Output of a DFT surrogate for real and hypothetical materials (not first-principles results):

ML-r2SCAN+rVV10 with HSE06 band edges predicts that N vacancy in LaAl3S12N3 (P-1) (in the growth that favours it most) (remark: further charges may be stable) has a formation energy (EF = Eg/2) of 1.26 eV.
ML-r2SCAN with HSE06 band edges gives Ir_Hf in Hf₃TiO₈ (I-42m) (optimal growth conditions for forming the defect) (remark: further charges may be stable) a formation energy (EF = Eg/2) of 1.51 eV.
ML-r2SCAN with HSE06 band edges predicts that F on S's site in Ba2Ni3HgBi4S14 (P21) (in the growth that favours it most) (remark: further charges may be stable) has a formation energy (EF = Eg/2) of 0.93 eV.
ML-r2SCAN with HSE06 band edges gives Ni_Bi in orthorhombic Bi₂SiO₅ (Cmc2₁) (optimal growth conditions for forming the defect) (remark: further charges may be stable) a formation energy (EF = Eg/2) of 1.55 eV.
an ML model of the study of a defect (r2SCAN, against HSE06's band edges) gives Naᵢ in Sr₄Sn₄O₁₁ (P1) (remark: further charges may be stable) a formation energy of the defect with the Fermi level at mid-gap, under growth conditions that favour it of 2.70 eV.
ML-r2SCAN+rVV10 with HSE06 band edges gives Li_Ca in Ca₂MgAs₂ (Cmc2₁) (optimal growth conditions for forming the defect) (remark: further charges may be stable) a formation energy (EF = Eg/2) of 0.56 eV.
ML-r2SCAN with HSE06 band edges gives Mg_Ga in Sc₃GaO₆ (R-3) (optimal growth conditions for forming the defect) (remark: further charges may be stable) a formation energy (EF = Eg/2) of -0.28 eV.
ML-r2SCAN with HSE06 band edges predicts that Li_Ca in Sr₄CaO₅ (I4/m) (optimal growth conditions for forming the defect) (remark: further charges may be stable) has a formation energy (EF = Eg/2) of 0.07 eV.
ML-r2SCAN with HSE06 band edges gives La vacancy in BeLa2In2O7 (P42/mnm) (in the growth that favours it most) (remark: further charges may be stable) a formation energy (EF = Eg/2) of 1.89 eV.
ML-r2SCAN with HSE06 band edges gives Al on Sc's site in ScSbO4 (I41/amd) (in the growth that favours it most) (remark: further charges may be stable) a formation energy (EF = Eg/2) of 1.27 eV.
ML-r2SCAN with HSE06 band edges predicts that Cr_Ti in La₆TiPtO₁₄ (R3m) (optimal growth conditions for forming the defect) (remark: further charges may be stable) has a formation energy (EF = Eg/2) of 0.08 eV.
ML-r2SCAN+rVV10 with HSE06 band edges predicts that Va_Se in Sc₉Al₂BiSe₁₈ (P2₁/c) (optimal growth conditions for forming the defect) (remark: further charges may be stable) has a formation energy (EF = Eg/2) of 1.95 eV.